Surrogate-model predictions (not simulated directly).

According to ML-r2SCAN meta-GGA, LiCa2Ga6 (Fm-3m) has a modulus of rigidity of 32.5 GPa. According to ML-HSE06 + spin-orbit coupling, the ZnCdSe (31.25% Zn)/GeSn (12.5% Sn) heterojunction, pseudomorphic on GaAs(001) (remark: this method failed a lab check) has a ΔEc (Ge0.875Sn0.125 relative to Zn0.3125Cd0.6875Se) of 0.25 eV. According to ML-r2SCAN with HSE06 band edges, Pt3Sn/In2AsP (001) (remark: this method failed a lab check) has an n-type SBH of 0.05 eV. According to ML-r2SCAN meta-GGA, Ti2Ni9Al (P4/mmm) has an intraband plasma frequency of 2.42 eV. According to ML-HSE06 + spin-orbit coupling, the Si/SiGe (90.625% Ge) heterojunction, pseudomorphic on Si0.75Ge0.25(001) (remark: this method failed a lab check) has a ΔEc (Si0.09375Ge0.90625 relative to Si) of 0.50 eV. At the ML-r2SCAN meta-GGA level, ThHfZr4Si2O16 (P2) shows an estimated bandgap energy of 4.69 eV. At the ML-r2SCAN meta-GGA level, a Fe3Ga electrode on HfO2 (remark: a learned potential made the glass) shows an unrelaxed work of adhesion of 1.34 J/m^2. According to ML-r2SCAN+rVV10, the (001) surface of thionyl fluoride (P21) has a surface formation energy of 0.12 J/m^2.